Machine-learning estimates, not calculations

* beta-gallium oxide [C2/m, No. 12], Se_O–F_O: surrogate HSE06 binding energy (positive if they attract) (F_O(+1) + Se_O(0) → F_O–Se_O(+1)) 0.17 eV
* diamond cubic Si [Fd-3m], interstitial Co next to interstitial Li: ML-predicted HSE06 binding energy (positive if they attract) (Co_i(0) + Li_i(+1) → Co_i–Li_i(+1)) 0.13 eV
* 4H-silicon carbide, Bi–vacancy pair moving on the C sublattice, neutral charge state: ML-estimated HSE06 migration barrier 5.24 eV
* monoclinic HfO2 [P21/c], Cu on Hf's site next to Lu on Hf's site: ML-predicted HSE06 (remark: shallow levels aren't counted) transition level above valence band (-2/-3) 2.29 eV